ML estimates for possibly hypothetical materials (not calculations)

We ran ML-hybrid DFT (HSE06) on Li2LaAlO4 (space group No. 121) and found that its formation enthalpy is -2.87 eV per atom.
When Sc11Cu2W2C11 (space group No. 146) is calculated with ML-DFT (r2SCAN), the formation enthalpy is -0.52 eV per atom.
When Tb3AgUSe7 (space group No. 173) is calculated with ML-r²SCAN+rVV10, the formation enthalpy is -1.76 eV per atom.
We ran ML-DFT (r2SCAN) on SrAlIn3Ga4Bi4Pd3 (space group No. 156) and found that its formation enthalpy is -0.33 eV per atom.
We ran ML-r²SCAN+rVV10 on C16H13FRuNO (space group P-1) and found that its formation enthalpy is -0.10 eV per atom.
When Ba2Mg(CO3)3 (space group No. 165) is calculated with ML-DFT (r2SCAN), the formation enthalpy is -2.35 eV per atom.
We ran ML-DFT (r2SCAN) on FrRbIn4H6Ru (space group No. 140) and found that its formation enthalpy is -0.14 eV per atom.
When SrKScSe3 (space group No. 12) is calculated with ML-DFT (r2SCAN), the formation enthalpy is -2.00 eV per atom.
We ran ML-r²SCAN+rVV10 on BaSrRhGe (space group No. 160) and found that its formation enthalpy is -0.53 eV per atom.
We ran ML-DFT (r2SCAN) on CuTh2N3 (space group Immm) and found that its formation enthalpy is -1.40 eV per atom.
We ran ML-DFT (r2SCAN) on AuMnIrAs2 (space group No. 119) and found that its formation enthalpy is -0.17 eV per atom.
We ran ML-DFT (r2SCAN) on LiCrTiO4 (space group No. 10) and found that its formation enthalpy is -2.78 eV per atom.
We ran ML-DFT (r2SCAN) on Sr2SnGe2 (space group No. 127) and found that its formation enthalpy is -0.61 eV per atom.
We ran ML-DFT (r2SCAN) on Mn4P6N12S (space group I-43m) and found that its formation enthalpy is -0.77 eV per atom.
When Tm2Cu2Pb (space group P4/mbm) is calculated with ML-DFT (r2SCAN), the formation enthalpy is -0.42 eV per atom.
When Pd4AuNi (space group No. 12) is calculated with ML-DFT (r2SCAN), the formation enthalpy is -0.03 eV per atom.
We ran ML-hybrid DFT (HSE06) on BaCa3SnSi (space group No. 166) and found that its formation enthalpy is -0.58 eV per atom.
When HfV4Fe5 (space group No. 123) is calculated with ML-DFT (r2SCAN), the formation enthalpy is -0.06 eV per atom.
When Fr2Am(PO4)2 (space group No. 141) is calculated with ML-DFT (r2SCAN), the formation enthalpy is -2.63 eV per atom.
When K6Np2Sn3Te2S8 (space group No. 2) is calculated with ML-r²SCAN+rVV10, the formation enthalpy is -1.31 eV per atom.
We ran ML-hybrid DFT (HSE06) on Ta2O5 (space group No. 4) and found that its formation enthalpy is -2.91 eV per atom.
When GdAgP4O12 (space group No. 14) is calculated with ML-DFT (r2SCAN), the formation enthalpy is -2.46 eV per atom.
When Hf3Co4Ge4 (space group No. 215) is calculated with ML-DFT (r2SCAN), the formation enthalpy is -0.47 eV per atom.
We ran ML-DFT (r2SCAN) on Ca4HfScN4 (space group No. 156) and found that its formation enthalpy is -1.35 eV per atom.
When Ba3Rh2Bi4 (space group No. 12) is calculated with ML-r²SCAN+rVV10, the formation enthalpy is -0.73 eV per atom.
When Y8Si3Te4Se (space group No. 166) is calculated with ML-r²SCAN+rVV10, the formation enthalpy is -1.50 eV per atom.
When BaY2MgS5 (space group I4/mcm) is calculated with ML-DFT (r2SCAN), the formation enthalpy is -2.22 eV per atom.
We ran ML-DFT (r2SCAN) on MgNi3Pd9 (space group No. 155) and found that its formation enthalpy is -0.10 eV per atom.
We ran ML-r²SCAN+rVV10 on MgCoTe3O8 (space group No. 5) and found that its formation enthalpy is -1.46 eV per atom.
When Zr20CuBi11 (space group No. 29) is calculated with ML-DFT (r2SCAN), the formation enthalpy is -0.44 eV per atom.
When Li2BaSiO4 (space group No. 185) is calculated with ML-DFT (r2SCAN), the formation enthalpy is -2.87 eV per atom.
When MgV3O8 (space group No. 1) is calculated with ML-DFT (r2SCAN), the formation enthalpy is -2.60 eV per atom.